These calculated values have been blurred a little, so none is exact

Formula, Space group, Case, Functional, Association energy for Mg_Hf(-2) + W_Hf(+1) → Mg_Hf–W_Hf(-1) [eV]
monoclinic HfO2, P21/c, Mg on Hf's site next to W on Hf's site, approximate HSE06, 0.94